Values estimated by a neural network for materials that may not exist (not first-principles results)

With ML-r2SCAN+U, we obtain for LiInMo3O8 (P3m1, #156) (at a temperature of 300 K) a κL (isotopically pure) of 17.3 W m-1 K-1. With ML-DFT (r2SCAN), we obtain for Ba3Lu2WO9 (P-3m1) (at 300 K) a κL (isotopically pure) of 3.5 W m-1 K-1. With ML-r2SCAN+U, we obtain for SnCaO2 (C2/m, #12) (at a temperature of 300 K) a κL (isotopically pure) of 5.2 W m-1 K-1. Calculations on Hg4BeSe5 (R3m, #160) with ML-DFT (r2SCAN) yield an isotopically pure average lattice thermal conductivity at room temperature (r2SCAN, BTE) of 0.54 W m-1 K-1. Calculations on Si2BTe (I-42d, #122) with ML-r2SCAN+rVV10 yield an isotopically pure average lattice thermal conductivity at room temperature (r2SCAN, BTE) of 36 W m-1 K-1. With ML-DFT (r2SCAN), we obtain for Ac2Mo2O5(MoO3)2 (P2_1/c, #14) an isotopically pure average lattice thermal conductivity at room temperature (r2SCAN, BTE) of 4.0 W m-1 K-1. With ML-DFT (r2SCAN), we obtain for KAgSO4 (P31c, #159) an isotopically pure average lattice thermal conductivity at room temperature (r2SCAN, BTE) of 0.68 W m-1 K-1. With ML-r2SCAN+rVV10, we obtain for KNdTe2 (R-3m, #166) (temperature: 300) an isotopically pure average lattice thermal conductivity at room temperature (r2SCAN, BTE) of 3.01 W m-1 K-1. With ML-DFT (r2SCAN), we obtain for scheelite LiLuF4 (at a temperature of 300 K) a κL (isotopically pure) of 5.4 W m-1 K-1. Calculations on Co4GeS8 (F-43m, #216) (at a temperature of 300 K) with ML-DFT (r2SCAN) yield a κL (isotopically pure) of 16.7 W m-1 K-1. Calculations on SrSn4Te5 (I4/m, #87) (temperature: 300) with ML-r2SCAN+rVV10 yield an isotopically pure average lattice thermal conductivity at room temperature (r2SCAN, BTE) of 1.17 W m-1 K-1. Calculations on Ga4Al2Te3S3 (Cmc2_1, #36) (temperature: 300) with ML-r2SCAN+rVV10 yield an isotopically pure average lattice thermal conductivity at room temperature (r2SCAN, BTE) of 7.4 W m-1 K-1.